tetragonal Fe1 Ir1 Si3 (I4mm, No. 107) by ML-DFT-r2SCAN => highest plasma frequency 3.7 eV
tetragonal In14 Se1 Sn1 Te4 (P4/mmm, No. 123) by ML-r²SCAN+rVV10 => cohesive energy 2.8 eV/atom
tetragonal Fe1 Ge1 Nd1 (P4/nmm, No. 129) by ML-DFT-r2SCAN => transverse sound speed 2.3 km/s
rhombohedral C2 Co7 Sr3 (R$\bar{3}$m, No. 166) by ML-DFT-r2SCAN => resistivity times mean free path 78 ×10⁻¹⁶ Ω m²
monoclinic K1 S3 Ta1 (P2$_{1}$/m, No. 11) by ML-DFT-HSE06 => estimated band gap with spin-orbit coupling 1.2 eV
V2TiSn (P4/mmm) by ML-DFT-r2SCAN => absorption of a small sphere in water (700 to 1350 nm) 3.6 μm²/μm³
monoclinic Nb3 O8 Sr1 (Cm, No. 8) by ML-DFT-r2SCAN => estimated band gap with spin-orbit coupling 0.0 eV
Sr6Ni7F26 (Immm) by ML-r²SCAN+U shifted to the HSE06 gap => direct absorption at 589 nm 0 per μm